# ML estimates

ML-r2SCAN predicts that Ca6Co5Pt (space group P1) has a Drude plasma frequency of 1.83 eV.
ML-r2SCAN gives Sc8OTe4S3 (space group R-3m) a Drude plasma frequency of 2.05 eV.
ML-r2SCAN gives Mg12In4SnGe3 (space group Immm) a Drude plasma frequency of 3.72 eV.
ML-r2SCAN predicts that CoAlPt6 (space group #123) has a Drude plasma frequency of 4.83 eV.
ML-r2SCAN predicts that Ca2Nb2Zn7Ir (space group #115) has a Drude plasma frequency of 2.77 eV.
ML-r2SCAN predicts that Ta12Mg3As (space group #164) has a Drude plasma frequency of 2.83 eV.
ML-r2SCAN predicts that Mg2AlGa3Ge2Au (space group #1) has a Drude plasma frequency of 4.34 eV.
ML-r2SCAN predicts that Hf2Pd4Ni3 (space group #12) has a Drude plasma frequency of 3.24 eV.
ML-r2SCAN gives In3C (space group #51) a Drude plasma frequency of 5.82 eV.
ML-r2SCAN gives Ta2Mn5Ge2Au2 (space group Pmn21) a Drude plasma frequency of 1.98 eV.
ML-r2SCAN predicts that LaRuZn11 (space group C2/m) has a Drude plasma frequency of 3.61 eV.
ML-r2SCAN predicts that NdMnSi (space group P4/nmm) has a Drude plasma frequency of 1.27 eV.